Estimates, from a fitted model

For each compound: ML-estimated a lattice parameter [Å]; ML-estimated bulk modulus [GPa]
cubic Ni2SnY (Fm-3m, No. 225) is 6.41, 112
Tm2Ni12Al7 (P-6) is 8.11, 143
tetragonal Mo2.5Ni2.5Ge3 (I4/mcm, No. 140) is 7.60, 203
tetragonal Au4Cd2Ho (I4/mmm, No. 139) is 7.82, 109
tetragonal Ba0.9Eu0.1Ce2CoS5 (I4/mcm, No. 140) is 8.31, 62
cubic Cs2CuF6K (Fm-3m, No. 225) is 8.84, 35.3
Ce0.42La0.58B6 (Pm-3m) is 4.890, 177
cubic AsHoNi4 (F-43m, No. 216) is 6.026, 154
Mn8N (P42/mnm) is 5.474, 144
La4Sn2Pb (I-43d) is 9.62, 50
rhombohedral Mn2.45Co0.55TeO6 (R-3, No. 148) is 8.25, 140
cubic Ca3GePd (Pm-3m, No. 221) is 7.14, 44.5
cubic Co3Zr (Pm-3m, No. 221) is 3.706, 164
tetragonal CaNi2Sn2 (I4/mmm, No. 139) is 4.364, 78
rhombohedral Co3La4O12Sm (R32, No. 155) is 5.780, 151
Ru2MnGa (Fm-3m) is 5.907, 223
hexagonal B4Co11Sr3 (P6/mmm, No. 191) is 5.234, 134
SrRh2Si2 (I4/mmm) is 4.111, 92
rhombohedral C3In2N6 (R-3c, No. 167) is 6.50, 61
hexagonal V5Zr (P6/mmm, No. 191) is 6.44, 144
rhombohedral LiNi0.2375Sr0.0125Al0.25Co0.5O2 (R-3m, No. 166) is 3.126, 150
CeInSe2O (P4/nmm) is 4.200, 68
Eu3B2S4F4 (I4/mmm) is 6.170, 52
tetragonal Cs2F5PdRb (P4/mbm, No. 127) is 8.09, 27.8